Properties predicted by machine learning for known or invented materials (not first-principles results):

Crystal & Symmetry & Case & Method & Remark & Result \\
\hline
amorphous (TiO2)0.728(Y2O3)0.127(SrO)0.116(Al2O3)0.029 & - & - & ML-r2SCAN with HSE06's shift & a learned potential made the glass; this method failed a lab check & estimated optical gap E_opt from Tauc extrapolation 4.30 eV \\
Ga2Sb2Te5 & C2/m, no. 12 & Ga–Sb exchange defect, charge: 0 & ML-r2SCAN & - & formation energy of a pair of neighbouring anti-site defects 0.42 eV \\
Y4C3 & I-43d & Fe on C's site & ML-r2SCAN with HSE06 band edges & further charges may be stable & charge-state transition level (0/+) referenced to the VBM 0.40 eV \\
Hf6Pt7Au16 & Fm-3m & - & ML-r2SCAN & - & Drude plasma frequency 2.88 eV \\
B12H14BaN8 & P1, no. 1 & - & ML-HSE06 & - & estimated Eg 5.34 eV \\
Sr(001) on a Hf-terminated SrHfO3(010) substrate & - & - & ML-r2SCAN+rVV10 & this method failed a lab check & W_sep 1.44 J/m^2 \\
Ta5Si3/c-BN(110) metal-semiconductor junction & - & - & ML-r2SCAN with HSE06 band edges & this method failed a lab check & barrier height ΦBn 3.02 eV \\
C30H28N6NiO4S2 & P-1, no. 2 & (2 1 2) facet & ML-r2SCAN+rVV10 & - & surface formation energy 0.14 J/m^2 \\
Ba4La2AuSe6 & Pm, no. 6 & - & ML-r2SCAN+rVV10 & - & shear elastic modulus 23.7 GPa \\
amorphous (SiO2)0.638(MgO)0.16(CaO)0.138(Al2O3)0.064 & - & - & ML-r2SCAN+rVV10 & a learned potential made the glass & density 2.60 g/cc \\
SmZrF7 & P21 & (001) surface & ML-r2SCAN+rVV10 & - & surface formation energy 0.50 J/m^2 \\
Be3Zn4Hg8Te5Se10 & P21 & - & ML-r2SCAN, quasi-harmonic to first order & - & r²SCAN orientation-averaged coefficient of linear thermal expansion at 300 K 7.5 ppm/°C \\
LaHgGaTiO6 & Pc & - & ML-r2SCAN & without LO-TO splitting & maximum zone-center phonon frequency (no LO-TO splitting) 734 cm^-1 \\
CsZnScS3 & Cmcm, no. 63 & - & ML-r2SCAN+rVV10 & - & ΔHf -1.70 eV atom⁻¹ \\
IrSb2Te & R3m, no. 160 & - & ML-HSE06 & - & estimated Eg 0.00 eV \\
P6/mmm NbAu2(11-20) on Pnma MoO3(100) & - & - & ML-r2SCAN+rVV10 with HSE06 band edges & this method failed a lab check & barrier height ΦBn 0.29 eV \\